Cs₂ThUS₆ (space group Fm-3m)
functional: ML-r²SCAN+rVV10
ΔEf: -1.74 eV per atom

NbAsTe₄ (space group C2/m)
functional: ML-r²SCAN+rVV10
ΔEf: -0.24 eV per atom